Rough figures, taken from calculations and perturbed at random

monoclinic ZrO2 in P21/c, N on O's site next to a vacancy of O | approximate DFT-HSE06 | trap level Et − Ev (0/−) 4.34 eV
monoclinic HfO2 in P21/c, Sn on Hf's site next to W on Hf's site | approximate DFT-HSE06 | trap level Et − Ev (2−/3−) 5.79 eV